Learned estimates of DFT results for possibly hypothetical materials (not simulated directly).

Sc3Cd4Ga8Cu3 (Fmmm) by ML-r²SCAN -> ε″ (interband, 0.75 eV) 60